Rough figures, taken from calculations and perturbed at random.

The predicted metastable transition level above valence band (-1/-2) for the N_O–N_O center in cubic Y2O3, using approximate DFT-r2SCAN, is about 2.48 eV.
Method: approximate HSE06 (Ansatz, unrelaxed, k points: 2); property: shift of the electron barrier; structure: P substituting for Si in plane 2 (site 1, 4 Si neighbors) at the a-Ni0.50Si0.50/Si interface, sample 3; value: about -0.82 eV.
Q: What is the approximate r²SCAN (VASP, relaxed) segregation energy from the bulk for the amorphous Ti0.62(Si,Ge)0.38 contact to Si0.5Ge0.5 with Ge replaced by P at film site 2 (neighbouring atoms 4 Ti, 1 Ge and 1 Si, sample 2)? A: about -1.25 eV.
In this work, the segregation energy per defect for a Σ19(331) grain boundary in Ir with P in hole 1 at the approximate r²SCAN (VASP, on a learned potential's structure, cutoff ev: 450, mesh ang: 32) level is -2.27 eV.
For a system consisting of Zn in place of Ge or Si at the interface of Si0.5Ge0.5 on Si(110) (1.19×10¹⁴ per cm²) (remark: the alloy is an ordered stand-in), the approximate DFT-r2SCAN energy relative to the main interface site (in place of Ge, in the interior of Si0.5Ge0.5) is 0.0 eV.
Using approximate r²SCAN (VASP, relaxed, k points: 4, spin orbit: False), we find that the segregation energy from the bulk for the P dopant occupying Si site 1 in plane 1 of an amorphous Pt0.50Si0.50 contact to Si (2 Pt and 2 Si nearest neighbors, sample 2) is -1.02 eV.
This section concerns Pm-3m AuZn(100) deposited on P6_3/mmc osmium(10-10), whose work of separation in approximate r²SCAN+rVV10 is 3.94 J/m².
Within the approximate DFT-r2SCAN approximation, the metastable transition level above valence band (0/-1) for Sr on Zr's site next to Ti on Zr's site in monoclinic ZrO2 (P21/c) (remark: the host may rearrange around Sr_Zr–Ti_Zr(0)) takes the value 1.29 eV.
With exchange and correlation described by approximate r²SCAN+rVV10 with HSE06 band edges, the conduction offset (film less substrate) for Ia-3 dysprosium oxide (110) on top of R3m cesium germanium iodide (11-20) (remark: 4f levels left out) is about 2.4 eV.
With exchange and correlation described by approximate DFT-HSE06, the binding energy (positive if they attract) (between neutral defects) for the Li_i–In_Ga center in GaN is about -0.06 eV.
